Formula  Space group  Case  Functional  Remark  Result
junction between AlSb and Ga0.875Al0.125Sb on a (110) InP substrate  -  -  ML-HSE06 + SOC  this method failed a lab check  electron barrier from the first layer into the second 0.05 eV
largely disordered Zn3Hf/Al2O3 gate stack, with 2 interfacial O atoms per nm²  -  -  ML-r²SCAN  a learned potential made the glass; this method failed a lab check  effective work function 3.89 eV
In0.3125Ga0.6875As0.25Sb0.75/In0.9375Ga0.0625As on GaSb(001)  -  -  ML-HSE06 + SOC  this method failed a lab check  electron barrier from the first layer into the second -0.53 eV
amorphous Te46Ta44Sc10 oxide  -  -  an ML model of a learned potential  -  density 5.45 g/cm³
Cs2NiW7Se10S9  Fddd  neutral nickel monovacancy, Ni-rich chemical potentials  ML-r²SCAN  -  formation energy 1.90 eV
junction between β-Al1.25In0.25Ga0.5O3 and β-Ga0.75Al1.25O3 on a (−201) β-AlGaO3 substrate  -  -  an ML model of a dielectric-dependent hybrid + SOC  this method failed a lab check  hole barrier from the first layer into the second 0.27 eV
junction between Ge and In0.375Al0.625As0.6875Sb0.3125 on a (001) AlAs0.25Sb0.75 substrate  -  -  ML-HSE06 + SOC  this method failed a lab check  hole barrier from the first layer into the second 0.73 eV
Hf4GaRh3  P4/mmm  -  ML-r²SCAN  -  shear modulus 38.0 GPa
BaMg2ZnCd4Te8  C2/m  temperature: 300  ML-r2SCAN+rVV10  -  mean lattice thermal conductivity with one isotope of each element at 300 K by the Boltzmann equation in r2SCAN 0.58 W/(m K)
(01-15)-oriented BaLaMgNbO6 surface  R3  -  ML-r²SCAN  -  ionization energy 5.92 eV
(101)-oriented YZn surface  Pnma  -  ML-r²SCAN  -  work function 3.01 eV
junction between β-Al1.25In0.25Ga0.5O3 and β-Al0.75In0.5Ga0.75O3 on a (001) β-AlGaO3 substrate  -  -  an ML model of a dielectric-dependent hybrid + SOC  this method failed a lab check  electron barrier from the first layer into the second -0.70 eV